Within ML-r2SCAN with hybrid band edges, a GaAs channel with an amorphous ZrxHf1−xO2 (x = 0.6) dielectric (remark: a learned potential made the glass; this method failed a lab check) is found to have an electron barrier of 1.70 eV.
Ba on K's site in KAgZrTe2S (P21/m) was studied in an ML model of the study of a defect (r2SCAN, against HSE06's band edges) (remark: further charges may be stable), where its defect's formation energy in mid-gap, under the growth that favours it equals 0.32 eV.
cubic Nb4Al18In9Ni2Ag3 (Pm-3m, cubic) was studied in ML-r²SCAN, where its formation energy equals -0.16 eV per atom.
Within ML-r2SCAN+rVV10, tetragonal Ba2GeO4(001) (I4/mmm, tetragonal) is found to have an ionization energy of 3.21 eV.
Within ML-r²SCAN, monoclinic CsNb3O8(001) (P21/c, monoclinic) is found to have an ionization energy of 6.15 eV.
glassy Hf0.74Sc0.23La0.03O1.87 was studied in ML-r2SCAN+rVV10 (remark: a learned potential made the glass), where its density equals 8.28 g/cm³.
Within ML-HSE06 + spin-orbit coupling, Al0.1875Ga0.8125As0.3125Sb0.6875/In0.8125Ga0.1875As on InAs(001) (remark: this method failed a lab check) is found to have an electron barrier from the first layer into the second of -0.73 eV.
triclinic Al6Te4Se2O21 (P-1, triclinic) was studied in ML-r2SCAN+U, where its hole mass equals 4.3 m_e.
Chlorine replacing sulfur (Cl_S) in monoclinic BiRuS (P21/c, monoclinic) (in the growth that favours it most) was studied in ML-r2SCAN with HSE06 band edges (remark: further charges may be stable), where its formation energy with Fermi level in mid gap equals 1.40 eV.
two-layer CuC3NH4I was studied in ML-r2SCAN+rVV10 (remark: this method failed a lab check), where its work of separation equals 0.224 J/m².
Within ML-r2SCAN+rVV10, the Ti(0001)–Ta2C(01−12) interface (remark: this method failed a lab check) is found to have a work of separation of 4.46 J/m².
Within ML-r²SCAN, orthorhombic La3Zn8Ru12Pt (Imm2, orthorhombic) is found to have a plasma frequency of 2.63 eV.
orthorhombic Ca3O2S(110) (Cmc21, orthorhombic) was studied in ML-r²SCAN, where its ionization energy equals 4.49 eV.
Within ML-r²SCAN, triclinic H28C25N8O10 (P-1, triclinic) is found to have a static dielectric constant of 4.64.
glassy Hf0.51La0.44Al0.05O1.76 was studied in ML-r2SCAN+rVV10 (remark: a learned potential made the glass), where its density equals 7.65 g/cm³.
rhombohedral K5Sr2P (R-3m, rhombohedral) was studied in ML-r2SCAN+rVV10, where its bulk modulus equals 8.0 GPa.
Within ML-r²SCAN, glassy Ta0.56Nb0.24La0.2O2.3 (remark: a learned potential made the glass) is found to have a static dielectric constant of 20.2.
trigonal In8Sb3AsO12 (P3m1, trigonal) was studied in ML-r²SCAN, where its shear modulus equals 25.8 GPa.
Within ML-r2SCAN with hybrid band edges, amorphous Si0.8In0.2O1.9 on In2AsP (remark: a learned potential made the glass; this method failed a lab check) is found to have an electron barrier of 2.84 eV.
monoclinic Co2Ni3Pt9 (P2/m, monoclinic) was studied in ML-r²SCAN, where its shear modulus equals 94 GPa.
trigonal Ba2HgF6 (P-3m1, trigonal) was studied in ML-PBEsol+U (remark: without LO-TO splitting), where its highest zone-center phonon equals 383 cm⁻¹.
Within ML-r2SCAN with hybrid band edges, a GaN channel with an amorphous B0.6Nd0.4O1.7 dielectric (remark: a learned potential made the glass; this method failed a lab check; 4f levels left out) is found to have an electron barrier of 2.95 eV.
triclinic PH31C17O7 (P-1, triclinic) was studied in ML-r2SCAN+rVV10, where its hole mass equals 15.3 m_e.
triclinic C6F11Cl2N3O10 (P-1, triclinic) was studied in ML-r2SCAN+rVV10, where its predicted band gap equals 3.51 eV.